* Cr8K5S16 in R-3m, no. 166: ML-r2SCAN meta-GGA formation energy -1.13 eV/atom
* TiRePb2O6 in Imma, no. 74: ML-r2SCAN meta-GGA formation energy -1.95 eV/atom
* Na4GeO4 in P-1, no. 2: ML-r2SCAN meta-GGA formation energy -1.88 eV/atom
* Ni2BaSi2 in I4/mmm, no. 139: ML-r2SCAN meta-GGA formation energy -0.54 eV/atom
* ThHf2LuN5 in Cmc21, no. 36: ML-r2SCAN meta-GGA formation energy -1.91 eV/atom
* MoMn3Ca5Se9 in Aea2, no. 41: ML-r²SCAN+rVV10 formation energy -1.60 eV/atom
* W2CuO6 in P42/mnm, no. 136: ML-r2SCAN meta-GGA formation energy -1.91 eV/atom
* AlSbF6 in R-3, no. 148: ML-r²SCAN+rVV10 formation energy -3.10 eV/atom
* SnIr2Na in Fm-3m, no. 225: ML-r2SCAN meta-GGA formation energy 0.06 eV/atom
* InTe2Se in P21/m, no. 11: ML-r²SCAN+rVV10 formation energy -0.29 eV/atom
* Sn2CuO5 in C2/c, no. 15: ML-r²SCAN+U formation energy -1.57 eV/atom
* Cs3RbFeRuO6 in P2/c: ML-r²SCAN+U formation energy -1.58 eV/atom
* ThCuY2O6 in Pmc21, no. 26: ML-r2SCAN meta-GGA formation energy -3.29 eV/atom
* AgPt2S4 in P2/m: ML-r2SCAN meta-GGA formation energy -0.39 eV/atom
* FAuGa2Se4 in I-4: ML-r2SCAN meta-GGA formation energy -0.75 eV/atom
* C8H16ClCoN4O5 in P21/m, no. 11: ML-r²SCAN+rVV10 formation energy -0.43 eV/atom